Surrogate-model predictions

We ran ML-HSE06 on a nearest-neighbor pair of a W atom occupying a La site and Hf substituting for La in A-type La2O3 (remark: shallow levels aren't counted) and found that its charge transition level (-1/-2) below the conduction band minimum is 0.62 eV.
We ran ML-predicted HSE06 on Ba on the Si sublattice with an interstitial Be atom as its nearest neighbour in hafnon, HfSiO4 (remark: shallow levels aren't counted) and found that its 0/-2 level relative to the VBM is 5.94 eV.
We ran ML-HSE06 on substitutional beryllium on the carbon sublattice next to a N_C substitution in 3C-SiC (remark: shallow levels aren't counted) and found that its +1/0 charge-state transition energy above the VBM is 0.49 eV.
When N incorporated on the O sublattice paired with an interstitial vanadium atom in alpha-tin(II) oxide is calculated with estimated HSE06, the pairing energy (N_O (q = -1) + vanadiumᵢ (q = +3) → (N_O–vanadiumᵢ) (q = +2), positive means attraction) is 1.18 eV.
We ran ML-HSE06 on a Be atom at an interstitial site beside Cl at an O site in rutile GeO2 (remark: shallow levels aren't counted) and found that its energy of the +3/+1 transition above the valence band top is 3.46 eV.
When the In-on-Si substitution immediately neighbouring one Fe atom in place of a host Si atom in β-Si3N4 (P63/m) is calculated with ML-HSE06 (remark: shallow levels aren't counted), the -2/-3 level, VBM-referenced is 4.54 eV.
When a nearest-neighbor pair of interstitial H and substitutional Fe on the Al sublattice in theta-Al2O3 (C2/m) is calculated with ML-predicted HSE06 (remark: shallow levels aren't counted), the ε(+1/0) referenced to the valence band edge is 2.76 eV.
When Ba on Zr's site next to Cl on O's site in monoclinic ZrO2 is calculated with estimated HSE06 (remark: shallow levels aren't counted), the transition level above valence band (+4/+3) is 0.19 eV.